Task: estimate the ML-r2SCAN with HSE06 band edges result for Ba on Ag's site in AgAlS2 (I-42d) (remark: further charges may be stable).
Answer: (0/−) CTL above the VBM 3.1 eV

Q: What does ML-DFT-r2SCAN give for a (114)-oriented MoNb surface (P4̄m2)?
A: The electron work function is 3.8 eV.

Q: What does ML-DFT-r2SCAN give for a largely disordered NiPb/a-HfSiO₄ stack, with 7 interfacial O atoms per nm² (remark: a learned potential made the glass)?
A: The unrelaxed work of separation is 1.3 J/m².

Task: estimate the ML-DFT-r2SCAN result for CoO₆SbV (P1̄).
Answer: ion-clamped dielectric constant (r²SCAN) 6.2

Q: What does an ML model of the study of a defect (r2SCAN, against HSE06's band edges) give for the magnesium interstitial in CuInSe₄Sn (I4̄) (remark: further charges may be stable)?
A: The ΔEf of the defect at midgap under optimal growth conditions for its formation is 1.1 eV.

Task: estimate the ML-r2SCAN+rVV10 result for C₃₂H₂₆Mn₂N₄O₁₀ (P1̄).
Answer: effective mass of a hole (m*h) 23 m₀

Q: What does ML-r2SCAN+rVV10 give for a film of Cu(001) on KBr(110) (rock salt type) (remark: this method failed a lab check)?
A: The W_sep is 0.5 J/m².

Task: estimate the ML-DFT-r2SCAN result for Y2Zr2V2PdRh (P-3m1).
Answer: G 40 GPa